Estimated by a model fitted to DFT

Sr (111)/SrF₂ (111) interface
functional: surrogate r2SCAN+rVV10
remark: this method failed a lab check: a work of adhesion's change between two substrates
work of separation: 0.49 J/m²

FePt (001) (P4/mmm)/FeSi (100) (P2₁3) interface
functional: surrogate r2SCAN+rVV10
remark: this method failed a lab check: work of separation
work of separation: 4.23 J/m²

Pt (001)/ZrO2-terminated BaZrO₃ (001) interface
functional: surrogate r2SCAN+rVV10
remark: this method failed a lab check: a work of adhesion's change between two substrates
work of separation: 1.59 J/m²

Ni₃B (010) (Pnma)/Mo₂N (100) (I4₁/amd) interface
functional: surrogate r2SCAN+rVV10
work of separation: 4.11 J/m²

NbPd₃ (101) (I4/mmm)/MoS₂ (0001) (P6₃/mmc) interface
functional: surrogate r2SCAN+rVV10
remark: this method failed a lab check: work of separation
work of separation: 1.78 J/m²

HoMg (100) (Pm3̄m)/Ta₃AlC₂ (0001) (P6₃/mmc) interface
functional: surrogate r2SCAN+rVV10
work of separation: 3.32 J/m²

Ag₂BaGeS₄ (110) (I4̄2m)/AlF₃ (0001) (R3̄c) interface
functional: surrogate r2SCAN+rVV10
work of separation: 0.76 J/m²

Na (100) (Im3̄m)/CdS (100) (F4̄3m) interface
functional: surrogate r2SCAN+rVV10
remark: this method failed a lab check: work of separation
work of separation: 1.64 J/m²